Surrogate-model predictions

[estimated HSE06] monoclinic HfO2 in P21/c, nearest-neighbor pair of a manganese interstitial and a Ni_Hf substitution (remark: shallow levels aren't counted): +1/0 level, VBM-referenced = 2.62 eV
[ML-estimated HSE06] wurtzite GaN in P63mc, Li_i-N_i pair (remark: shallow levels aren't counted): +1/0 level relative to the VBM = 1.72 eV